# Neural-network predictions for possibly hypothetical materials (not calculations)

1. As2S3 homobilayer: ML-r2SCAN+rVV10 (remark: this method failed a lab check) work of separation 0.26 J/m²